These calculated values have been blurred a little, so none is exact.

For the silicon-silicon pair (Si_N–Si_N) in β-silicon nitride (P6_3/m, No. 176), the approximate DFT (r2SCAN) metastable charge-state transition level (-/2-) referenced to the VBM is 3.93 eV.
Applied to the oxygen-hydrogen pair (O_i–H_i) in ferroelectric orthorhombic hafnium oxide, approximate DFT (r2SCAN) gives the metastable charge-state transition level (+/0) referenced to the VBM as about 1.7 eV.
Approximate DFT (r2SCAN) puts the metastable charge-state transition level (+/0) referenced to the VBM for N on O's site next to interstitial H in hexagonal La2O3 (P-3m1) at 0.50 eV.
Next is an oxygen–hafnium divacancy (V_O–V_Hf) in o-hafnium oxide (Pca2_1, No. 29) (remark: v_Hf–v_O(-4) may not be converged), where approximate DFT (r2SCAN) puts the metastable charge-state transition level (4-/5-) referenced to the VBM at 4.7 eV.
The metastable charge-state transition level (3+/2+) referenced to the VBM for the vacancy-nitrogen pair (V_Sc–N_O) in cubic scandium oxide (Ia-3, No. 206), according to approximate DFT (r2SCAN), is about -0.54 eV.
Entry for the chlorine-chlorine pair (Cl_O–Cl_O) in alpha-alumina: approximate DFT (r2SCAN) metastable charge-state transition level (2+/+) referenced to the VBM = 6.62 eV.
The approximate hybrid DFT (HSE06) functional places the metastable charge-state transition level (0/-) referenced to the VBM for the nitrogen-indium pair (N_O–In_Sn) in rutile tin dioxide (P4_2/mnm, No. 136) at about 1.24 eV.
If approximate DFT (r2SCAN) is used for interstitial F next to interstitial F in 4H-SiC (P63mc), the resulting metastable charge-state transition level (-/2-) referenced to the VBM is about 1.84 eV.
Approximate DFT (r2SCAN) metastable charge-state transition level (-/2-) referenced to the VBM for the lanthanum-aluminum pair (La_Hf–Al_Hf) in ordered Hf0.5Zr0.5O2 (Pc, No. 7, alloy with ordered site occupancy): about 0.63 eV.
Within approximate DFT (r2SCAN), the metastable charge-state transition level (+/0) referenced to the VBM for Hf on In's site next to a vacancy of In in bixbyite In2O3 (Ia-3) (remark: the host may rearrange around Hf_In–v_In(+1)) comes to about 1.1 eV.
For reference, the approximate hybrid DFT (HSE06) metastable charge-state transition level (-/2-) referenced to the VBM for the magnesium-fluorine pair (Mg_Al–F_O) in theta-alumina is about 5.85 eV.
This section concerns the titanium-scandium pair (Ti_Hf–Sc_Hf) in polar orthorhombic hafnium oxide (Pca2_1, No. 29) (remark: some electrons of Sc_Hf–Ti_Hf(-6) may be the host's own; Sc_Hf–Ti_Hf(-6) may not be converged), whose metastable charge-state transition level (5-/6-) referenced to the VBM in approximate hybrid DFT (HSE06) is about 5.97 eV.
For reference, the approximate DFT (r2SCAN) metastable charge-state transition level (2+/+) referenced to the VBM for the vacancy-cadmium pair (V_N–Cd_Ga) in hexagonal gallium nitride is 0.13 eV.
As for the lanthanum-carbon pair (La_Hf–C_O) in m-hafnium oxide, the metastable charge-state transition level (2+/+) referenced to the VBM with approximate DFT (r2SCAN) comes out at about 2.7 eV.
